Machine-learning estimates, not calculations

## beta-Si3N4 (P63/m), B-on-Si substitution paired with the Zr-on-Si substitution at nearest-neighbour distance
ML-estimated HSE06 results
remark: shallow levels aren't counted
energy of the -2/-3 transition below the conduction band bottom: 0.19 eV